compound  theory  remark  formation energy E_f [eV per atom]
amorphous Si-B-Ba-O (cation ratio Si:B:Ba = 69:21:10)  ML-r2SCAN+rVV10  a learned potential made the glass  -2.9
amorphous Si-Al-Ba-O (cation ratio Si:Al:Ba = 71:17:12)  ML-r2SCAN+rVV10  a learned potential made the glass  -3.1
amorphous Fe83B11Ta6  ML-r2SCAN  a learned potential made the glass  0.1
amorphous Si17.5Hf11.8Y6.4O55.9N8.3  ML-r2SCAN+rVV10  a learned potential made the glass  -3.1
amorphous titanium-cobalt-aluminum (75 at.% Ti, 17 at.% Co and 8 at.% Al)  ML-r2SCAN  a learned potential made the glass  -0.1
amorphous Zr31.1Al11.5O13.2N44.2  ML-r2SCAN+rVV10  a learned potential made the glass  -2.0
amorphous Ta-B-La-O (cation ratio Ta:B:La = 42:41:17)  ML-r2SCAN+rVV10  a learned potential made the glass  -3.0
amorphous titanium-nickel-hafnium-boron (42 at.% Ti, 28 at.% Ni, 20 at.% Hf and 10 at.% B)  ML-r2SCAN  a learned potential made the glass  -0.2